Machine-learning estimates, not calculations

Calculations on hexagonal FeSn (0001) on top of α-Ta (110) with ML-predicted r2SCAN+rVV10 yield a work of separation of 4.47 J/m².

Calculations on tetragonal HgI₂ (001) on top of tetragonal PrSF (001) with ML-predicted r2SCAN+rVV10 yield a work of separation of 0.24 J/m².

Calculations on cubic HoTl (110) on top of α-CdP₂ (110) with ML-predicted r2SCAN+rVV10 (remark: this method failed a lab check: work of separation) yield a work of separation of 1.54 J/m².

Calculations on Ni(001) on CaMoO4(001) (scheelite structure) with ML-predicted r2SCAN+rVV10 (remark: this method failed a lab check: a work of adhesion's change between two substrates) yield a work of separation of 1.31 J/m².

Calculations on Co (0001) on top of HfSiO₄ (100) (zircon structure) with ML-predicted r2SCAN+rVV10 (remark: this method failed a lab check: a work of adhesion's change between two substrates) yield a work of separation of 0.94 J/m².

With ML-predicted r2SCAN+rVV10, we obtain for hexagonal Sr (0001) on top of AlB2-type YSi₂ (101̄1) a work of separation of 1.48 J/m².

Calculations on D03 LaMg₃ (100) on top of cubic LuMg (100) with ML-predicted r2SCAN+rVV10 yield a work of separation of 2.4 J/m².

Calculations on cubic ZrOS (110) on top of tetragonal AlGaAs₂ (112) [zincblende (110)] with ML-predicted r2SCAN+rVV10 yield a work of separation of 1.42 J/m².

Calculations on Fm-3m Ir(111) on Pnma ZrGe(001) with ML-predicted r2SCAN+rVV10 yield a work of separation of 3.83 J/m².

Calculations on I4/mmm MoSi2(110) on I4/m Hf5Te4(110) with ML-predicted r2SCAN+rVV10 yield a work of separation of 1.73 J/m².

With ML-predicted r2SCAN+rVV10, we obtain for tetragonal Mo₃B₂ (100) on top of hexagonal PdTe (101̄1) a work of separation of 2.9 J/m².

With ML-predicted r2SCAN+rVV10, we obtain for orthorhombic Ba₂ZnBi₂ (010) on top of NaCl-type NaH (100) a work of separation of 0.39 J/m².